Values estimated by a neural network (not first-principles results)

Within ML-r2SCAN+rVV10, a (111) slab of monoclinic Te2SeS21 (C2) is found to have an E_surf of 0.16 J/m^2.

Within ML-r2SCAN, with HSE06's ε∞, monoclinic Ag5(HF2)2F8 (C2/m) is found to have a static εr of 7.2.

Within ML-r2SCAN+rVV10 with HSE06 band edges, pyroxene-type BiGaO3(100) on top of monoclinic Cu2GeSe3(010) is found to have a valence band discontinuity ΔEv (positive if higher in BiGaO3) of -2.20 eV.

Within ML-r2SCAN, quasi-harmonic to first order, cubic intermetallic ScMn4Zn (F-43m) is found to have an average linear CTE at 300 K (r2SCAN) of 16.3 10⁻⁶/K.

ZnScInS4 (Imma) (at 300 K) was studied in ML-r2SCAN meta-GGA, where its phonon thermal conductivity of the isotopically pure crystal equals 5.9 W/m·K.

aluminum silicon yttrium oxide glass (Al0.65Si0.21Y0.14O1.605) was studied in ML-HSE06 hybrid DFT (remark: a learned potential made the glass), where its estimated band gap Eg including band-tail states equals 5.47 eV.

Within ML-r2SCAN meta-GGA, SiC0.978N0.244 glass (mass density 2.359 g cm⁻³) (remark: a learned potential made the glass) is found to have a static dielectric constant of 10.5.

Within ML-RPBE, a (111) slab of cubic strontium tungsten oxide (Sr3WO) (Pm-3m) is found to have a RPBE adsorption energy of N of -1.41 eV.

Within ML-r2SCAN+U and HSE06, rhombohedral magnesium zinc lead chloride (MgZnPb2Cl12) (R-3) is found to have a static εr of 7.1.

BeCaSi2P4 (I-4) was studied in ML-HSE06 hybrid DFT, where its estimated Eg equals 1.53 eV.

Within ML-r2SCAN meta-GGA, tetragonal intermetallic ScMgZrPd (P4mm) is found to have an estimated Eg of 0.00 eV.

Within ML-r2SCAN+rVV10 with HSE06 band edges, Pm-3m TbMg(100) on Fm-3m Rb2Te(110), fit 2 (remark: this method failed a lab check; 4f levels left out) is found to have an electron injection barrier of 0.18 eV.